Surrogate-model predictions

At the ML-predicted r2SCAN level, Si_Ca + V_Ca complex in the 0 charge state in CaF2 (fluorite-type) shows a migration barrier of 2.07 eV.
According to ML-HSE06, Y_i with charge +1 in monoclinic ZrO2 has an activation energy for migration of 2.25 eV.
According to ML-predicted r2SCAN, the -3 state of the Cu_Cd-V_Cd pair in CdTe (zinc-blende) has an energy barrier for diffusion (excluding formation) of 1.26 eV.
At the ML-predicted r2SCAN level, interstitial Sb carrying total charge +3 in C (space group Fd-3m) (diamond-cubic) shows a long-range migration barrier of 5.42 eV.